Surrogate-model predictions

Formula; Symmetry; Case; Theory; Remark; Result
monoclinic hafnium(IV) oxide; -; nearest-neighbor Ba_Hf–Mnᵢ pair; ML-hybrid DFT (HSE06); shallow levels aren't counted; (3+/2+) thermodynamic transition level above the valence band edge 1.21 eV
ordered ferroelectric hafnium zirconate; #7; Baᵢ diffusion, doubly positive; ML-estimated DFT (r2SCAN); -; migration barrier 1.85 eV
low quartz (silicon(IV) oxide); -; nearest-neighbor Li_Si–Fᵢ pair; estimated hybrid DFT (HSE06); -; complex binding energy (Li_Si⁺ + Fᵢ⁰ ⇌ (Li_Si–Fᵢ)⁺, positive means attraction) 1.93 eV
bixbyite diindium trioxide; #206; Cdᵢ diffusion, doubly positive; ML-hybrid DFT (HSE06); -; migration barrier 1.04 eV
MgO (magnesium monoxide); -; magnesium-vacancy-assisted migration of magnesium-site rhenium, net charge 0; estimated hybrid DFT (HSE06); -; migration barrier 3.16 eV
hafnon (hafnium(IV) silicate); -; nearest-neighbor As_O–Coᵢ pair; ML-hybrid DFT (HSE06); shallow levels aren't counted; (8+/7+) thermodynamic transition level below the conduction band edge 7.19 eV
beta-trisilicon tetranitride; -; nearest-neighbor Ti_Si–Y_Si pair; surrogate hybrid DFT (HSE06); -; complex binding energy (Ti_Si⁻ + Y_Si⁻ ⇌ (Ti_Si–Y_Si)²⁻, positive means attraction) -0.53 eV
ZnO (zinc monoxide); -; nearest-neighbor Ti_Zn–Cᵢ pair; estimated hybrid DFT (HSE06); shallow levels aren't counted; (2+/+) thermodynamic transition level above the valence band edge 2.15 eV
CuAu-I ordered InGaAs₂; -; nearest-neighbor V_In–Cuᵢ pair, an ordered alloy; ML-predicted hybrid DFT (HSE06); -; complex binding energy (V_In⁻ + Cuᵢ⁺ ⇌ (V_In–Cuᵢ)⁰, positive means attraction) 0.96 eV
monoclinic InGaZnO₄ (indium gallium zinc oxide); #10; nearest-neighbor Al_Zn–Si_In pair, an ordered alloy; surrogate hybrid DFT (HSE06); -; complex binding energy (Fermi energy at mid-gap, positive means attraction) -0.19 eV
α-Al2O3; R-3c; Hf on Al's site next to Mo on Al's site; surrogate hybrid DFT (HSE06); shallow levels aren't counted; (4+/3+) thermodynamic transition level above the valence band edge 1.11 eV
GaAs (gallium monoarsenide); -; nearest-neighbor N_As–Cuᵢ pair; ML-estimated hybrid DFT (HSE06); -; complex binding energy (Fermi energy at the valence band edge, positive means attraction) 0.19 eV
GaN (gallium mononitride); -; nearest-neighbor Ta_Ga–Hᵢ pair; ML-predicted hybrid DFT (HSE06); shallow levels aren't counted; (3+/+) thermodynamic transition level above the valence band edge 1.63 eV
rutile tin(IV) oxide; #136; Wᵢ diffusion, net charge +4; surrogate DFT (r2SCAN); -; migration barrier 1.52 eV
tetragonal tin(II) oxide; #129; Taᵢ diffusion, doubly positive; ML-DFT (r2SCAN); -; migration barrier 1.1 eV
AlN (aluminium nitride); -; nearest-neighbor Ca_Al–Sn_Al pair; ML-hybrid DFT (HSE06); -; complex binding energy (neutral defects, positive means attraction) 4.2 eV
zinc-blende ZnS; #216; Seᵢ diffusion, doubly negative; surrogate hybrid DFT (HSE06); -; migration barrier 1 eV
alpha-quartz germanium(IV) oxide; #152; nearest-neighbor Ag_Ge–F_O pair; ML-predicted hybrid DFT (HSE06); -; complex binding energy (Ag_Ge³⁻ + F_O⁺ ⇌ (Ag_Ge–F_O)²⁻, positive means attraction) 3.65 eV
molybdenite (moly disulfide); #194; carbon at an interstitial site next to vanadium at an interstitial site; estimated hybrid DFT (HSE06); shallow levels aren't counted; (+/0) thermodynamic transition level above the valence band edge 1.06 eV
InP; F-43m; vanadium migration by the interstitial mechanism, zinc-blende, charge +1; surrogate DFT (r2SCAN); -; migration barrier 1.01 eV
monoclinic ZrO2; P21/c; Be on Zr's site next to Ga on Zr's site; surrogate hybrid DFT (HSE06); shallow levels aren't counted; (+/0) thermodynamic transition level above the valence band edge 0.82 eV
β-gallium sesquioxide; #12; nearest-neighbor N_O–Mnᵢ pair; ML-hybrid DFT (HSE06); shallow levels aren't counted; (4+/2+) thermodynamic transition level below the conduction band edge 3.43 eV
ZnSe (zinc monoselenide); -; nearest-neighbor F_Se–Kᵢ pair; estimated hybrid DFT (HSE06); -; complex binding energy (Fermi energy at the valence band edge, positive means attraction) -0.12 eV
cubic Sc2O3; Ia-3; F on O's site next to La on Sc's site; ML-hybrid DFT (HSE06); -; complex binding energy (F_O⁺ + La_Sc⁰ ⇌ (F_O–La_Sc)⁺, positive means attraction) 0.16 eV